# ML estimates for materials that may not exist (not first-principles results)

monoclinic MgCd4InGaO8 (P21/c) / ML-r2SCAN, without spin-orbit coupling, over all directions / conduction-band effective mass: 0.215 m0
tetragonal Cs3Hg2F7 (I4/mmm) / ML-r²SCAN / conduction-band effective mass: 0.56 m0
rhombohedral K4Na2Ga2Sb3P (R3) / ML-r2SCAN+rVV10 / conduction-band effective mass: 0.273 m0
monoclinic Na2CuO2 (P21/c) / ML-r2SCAN+rVV10 / conduction-band effective mass: 7.1 m0
monoclinic ammonium metaarsenite (NH4AsO2) (P21/c) / ML-r2SCAN+rVV10 / conduction-band effective mass: 1.21 m0
triclinic Ti2GeO6 (P-1) / ML-r2SCAN+U / conduction-band effective mass: 3.2 m0
monoclinic CsKHfSe3 (C2/c) / ML-r2SCAN+rVV10 / conduction-band effective mass: 1.21 m0
Ga11Sb3O24 (P1) / ML-r²SCAN / conduction-band effective mass: 0.30 m0
YAlInSe3 (C2/c) / ML-r2SCAN+rVV10 / conduction-band effective mass: 0.69 m0
trigonal Rb3Tl(SeO3)2 (P-3m1) / ML-r²SCAN / conduction-band effective mass: 0.77 m0
Rb12Na3S4IBr6 (P-1) / ML-r2SCAN+rVV10 / conduction-band effective mass: 0.39 m0
Mg2Pd(SH)6·2H2O (P21/c) / ML-r2SCAN+rVV10 / conduction-band effective mass: 1.89 m0
tetragonal Tl5In6Ge2Br15 (I4/mmm) / ML-r2SCAN+rVV10 / conduction-band effective mass: 0.38 m0
Th2Mg7HgS12 (R3c) / ML-r²SCAN / conduction-band effective mass: 0.71 m0
orthorhombic PbAl2S4 (Cccm) / ML-r²SCAN / conduction-band effective mass: 0.76 m0
monoclinic Ba3OSeS (P21/m) / ML-r2SCAN+rVV10 / conduction-band effective mass: 0.56 m0